These calculated values have been blurred a little, so none is exact.

Modelling Zn in place of Al or Ga at the interface of AlAs on GaAs(001) (1.56×10¹⁴ per cm²) with approximate DFT-r2SCAN, one finds that the energy for Ga-site substitution in the second GaAs atomic layer with respect to the main interfacial site is about 0.1 eV.
As for Bi in place of Ge or Si at the interface of Si0.75Ge0.25 on Si(001) (1.69×10¹⁴ per cm²) (remark: the alloy is an ordered stand-in), the ΔE (substituting for Si in Si atomic layer 2, relative to the main interface site) with approximate DFT-HSE06 comes out at 0.0 eV.
For the Si0.5Ge0.5/Si(111) heterojunction with Br incorporated interstitially at the interface (1.95·10¹⁴ at./cm²) (remark: another sort of site lies lower; the alloy is an ordered stand-in), the approximate DFT-r2SCAN ΔE (substituting for Si in Si atomic layer 2, relative to the main interface site) is about -1.1 eV.
We consider substitutional Te on the As site at the Al0.25Ga0.75As/GaAs(001) interface (1.56·10¹⁴ at./cm²), for which the approximate DFT-r2SCAN energy on the As site in the eighth atomic layer of GaAs relative to the main interface site is about 0.0 eV.
We consider the Si0.5Ge0.5/Si(001) heterojunction with Cu incorporated interstitially at the interface (1.69·10¹⁴ at./cm²) (remark: another sort of site lies lower; the alloy is an ordered stand-in), for which the approximate DFT-r2SCAN energy change on moving from the main interface site to an interstitial site in the interface is 0.0 eV.
The approximate DFT-r2SCAN prediction for the energy for Si-site substitution in the second Si0.5Ge0.5 atomic layer with respect to the main interfacial site of Sb in place of Ge or Si at the interface of Si0.5Ge0.5 on Ge(001) (1.55×10¹⁴ per cm²) (remark: the alloy is an ordered stand-in) is about 0.08 eV.
Our approximate DFT-r2SCAN estimate of the site energy when replacing germanium in the interior of Si0.5Ge0.5, with the main interface site taken as zero for the Si0.5Ge0.5/Si(110) heterojunction with Tl on an interfacial Ge or Si site (1.19·10¹⁴ at./cm²) (remark: the alloy is an ordered stand-in) is about 0.0 eV.
The table lists the approximate DFT-r2SCAN energy on the substitutional site in the interior of Si relative to the main interface site for the Si0.75Ge0.25/Si(110) heterojunction with Sb on an interfacial Ge or Si site (1.19·10¹⁴ at./cm²) (remark: the alloy is an ordered stand-in) as about -0.06 eV.
For the Ge/Si(111) heterostructure with an interfacial Ge or Si atom replaced by B (1.95·10¹⁴ at./cm²), the energy on the substitutional site in the first atomic layer of Si relative to the main interface site at the approximate DFT-r2SCAN level of theory is about 0.21 eV.
Our approximate DFT-r2SCAN estimate of the energy to move the dopant from the main interface site to the P site in the third atomic layer of In0.5Ga0.5P for substitutional Sb on the P site at the In0.5Al0.5P/In0.5Ga0.5P(001) interface (1.55·10¹⁴ at./cm²) is about 0.01 eV.
Based on approximate DFT-r2SCAN, the site energy when replacing arsenic in the interior of In0.5Al0.5As, with the main interface site taken as zero for Bi replacing As or P at the interface of In0.5Al0.5As grown on InP(001) (1.43·10¹⁴ at./cm²) is estimated at about 0.1 eV.
Question: For As in place of N at the interface of AlN on GaN(0001) (2.85×10¹⁴ per cm²), what is the site energy when replacing nitrogen in the interior of GaN, with the main interface site taken as zero in approximate DFT-r2SCAN? Answer: -0.02 eV.
The approximate DFT-r2SCAN functional places the energy for Ge-site substitution in the second Si0.75Ge0.25 atomic layer with respect to the main interfacial site for substitutional S on Ge or Si sites at the Si/Si0.75Ge0.25(001) heterointerface (1.66·10¹⁴ at./cm²) (remark: the alloy is an ordered stand-in) at about 0.00 eV.
Going by approximate DFT-HSE06, the site energy when replacing silicon in the interior of Si0.5Ge0.5, with the main interface site taken as zero for the Si0.5Ge0.5/Si(111) heterojunction with Be on an interfacial Ge or Si site (1.95·10¹⁴ at./cm²) (remark: the alloy is an ordered stand-in) should be -0.07 eV.
Result for the Si0.5Ge0.5/Si(110) heterojunction with O incorporated interstitially at the interface (1.19·10¹⁴ at./cm²) (remark: the alloy is an ordered stand-in), approximate DFT-r2SCAN level, relative energy of an interstitial in the bulk of Si0.5Ge0.5 (main interface site as zero): about 0.02 eV.
Approximate DFT-r2SCAN puts the relative energy of an interstitial in the bulk of Si0.75Ge0.25 (main interface site as zero) for Cu in an interfacial interstitial site of the Si-on-Si0.75Ge0.25(001) heterostructure (1.66·10¹⁴ at./cm²) (remark: the alloy is an ordered stand-in) at about 0.09 eV.
For S replacing As or P at the interface of In0.5Ga0.5P grown on GaAs(001) (1.56·10¹⁴ at./cm²), the energy for P-site substitution in the second In0.5Ga0.5P atomic layer with respect to the main interfacial site expected from approximate DFT-r2SCAN is about 0.02 eV.
